Estimates for ideal, clean interfaces

Crystal	Functional	Remark	Work of interfacial separation [J/m^2]
I41/a BaWO4(101) on I4/mmm Bi2O2Te(112)	surrogate r2SCAN+rVV10	-	0.6
Pbcn Mo2C (101) on a P-62m CaAgP (10-10) substrate	surrogate r2SCAN+rVV10	this method failed a lab check: work of separation	2.9